La₃RhO₆ (I4̄2m), at 300 K
functional: ML-r2SCAN+U
isotopically pure lattice thermal conductivity: 3.9 W/(m K)

Na₂Ge₃O₄ (001) surface (Pm)
functional: ML-r2SCAN
surface energy: 0.39 J/m²